Estimated by a model fitted to DFT

Compound  Space group  System  Method  Remark  Result
monoclinic HfO2  P21/c  S on O's site next to interstitial Ni  estimated HSE06  shallow levels aren't counted  (+/0) donor level above the valence band 3.19 eV
4H-carborundum  -  pair made of a S dopant on a C site and a Be dopant on a C site  ML-estimated HSE06  -  E_b (energy released on pairing) for Be_{C}^{2-} + S_{C}^{2+} ⇌ (Be_{C}–S_{C})^{0} 2.01 eV